Neural-network predictions for materials that may not exist (not simulated directly):

largely disordered W3La on amorphous ZrO2
functional: ML-r²SCAN
remark: a learned potential made the glass; this method failed a lab check
EWF: 3.6 eV

Au3La on amorphous ZrO2
functional: ML-r²SCAN
remark: a learned potential made the glass; this method failed a lab check
EWF: 3.8 eV